Crystal & Space group & Case & Method & Remark & Result \\
\hline
CaPbV2O8 & C2 & - & ML-r2SCAN+U & - & predicted band gap 2.0 eV \\
MnPt & P4/mmm & - & ML-r2SCAN meta-GGA & - & average linear thermal expansion coefficient at 300 K 11 ×10⁻⁶ K⁻¹ \\
C6H4Ag2N8 & Pna2_1, No. 33 & nitrogen-site oxygen & ML-DD-RSH-CAM & further charges may be stable & charge-state transition level (+1/0) referenced to the VBM 2.8 eV \\
K4Co4Sb2As5 & Immm, No. 71 & - & ML-r2SCAN+rVV10 & - & compression modulus 33 GPa \\
K2InCl3 & Pmmn, No. 59 & - & ML-r2SCAN+rVV10 & - & formation energy from the elements -1.8 eV per atom \\
DyScRh2F2 & P2_1/m, No. 11 & - & ML-r2SCAN+rVV10 & 4f levels left out & predicted band gap 0.0 eV \\
magnesium diboride contact on aluminum phosphide (001) & - & - & ML-r2SCAN meta-GGA & - & interfacial energy 0.9 J m⁻² \\
C12H12SiI2Co2 & P-1, No. 2 & - & ML-r2SCAN+rVV10 & - & hole effective mass 13 mₑ \\
Ba4Ni3Ga & Pmm2 & - & ML-r2SCAN meta-GGA & - & predicted band gap 0.0 eV \\
Sc2CuY2 & C2/m, No. 12 & - & ML-r2SCAN meta-GGA & - & free-carrier plasma frequency 1.8 eV \\
SrNi2(VO4)2 & P-1, No. 2 & (11-2) face & ML-r2SCAN+U & - & E_surf 0.7 J m⁻² \\
amorphous SiO2/HfO2 with an oxide layer of 50% Po and 50% Sc & - & - & ML-r2SCAN meta-GGA & a learned potential made the glass; this method failed a lab check; the HfO2 is largely crystalline & threshold voltage shift -0.68 V \\